Compound	Space group	Theory	Interband ε2 (5 eV)
SmSi5Ag2B3Mo12	I4/mmm	ML-r²SCAN	11.2
BaMg<sub>2</sub>AgGe	#107	ML-r²SCAN	4.33
Ca3MnGa4	P4/mmm	ML-r²SCAN	5.46
Ca<sub>2</sub>IrAg	#123	ML-r²SCAN	3.99
HfNiPdAg	I-4m2	ML-r²SCAN	8.8
ScPt12In3	P4/mmm	ML-r²SCAN	7.01
Sb<sub>3</sub>Rh<sub>7</sub>PbAu	#139	ML-r²SCAN	7.67
LaZnGa<sub>3</sub>	#107	ML-r²SCAN	7.24
Zr<sub>4</sub>TlC<sub>2</sub>Sb	#63	ML-r²SCAN	10.3
La<sub>4</sub>Ga<sub>2</sub>Si<sub>5</sub>	#10	ML-r²SCAN	8.8
ordered LaP<sub>0.2</sub>Sb<sub>0.8</sub>	#139	ML-r²SCAN+rVV10	8.9
Sc<sub>2</sub>NiAuIn<sub>4</sub>	#38	ML-r²SCAN	7.78